Surrogate-model predictions

Fm-3m AgCl(110) on P63mc BeO(0001)A by surrogate r2SCAN+rVV10 -> work of separation 0.8 J/m²
bcc Ta(100) on top of cubic AuZn(111) by surrogate r2SCAN+rVV10 -> work of separation 3.6 J/m²
hexagonal YGa₂(101̄1) on top of tetragonal CoSn₂(100) by surrogate r2SCAN+rVV10 -> work of separation 1.6 J/m²
cubic YSe(100) on top of CsCl-type TbZn(100) by surrogate r2SCAN+rVV10 -> work of separation 1.5 J/m²
hexagonal Dy(0001) on top of cubic RbCl(100) by surrogate r2SCAN+rVV10 (remark: this method failed a lab check: work of separation) -> work of separation 0.4 J/m²
fcc Ni(100) on top of C-type Pr₂O₃(100) by surrogate r2SCAN+rVV10 (remark: this method failed a lab check: work of separation) -> work of separation 1.7 J/m²
Fm-3m CaSe(100) on P63mc BeO(10-10) by surrogate r2SCAN+rVV10 -> work of separation 1.2 J/m²
tetragonal PtS(100) on top of trigonal HfS₂(0001) by surrogate r2SCAN+rVV10 -> work of separation 0.9 J/m²